Estimates, from a fitted model

In Na5GeP3, ML-estimated mean atomic volume is 23.1 Å³.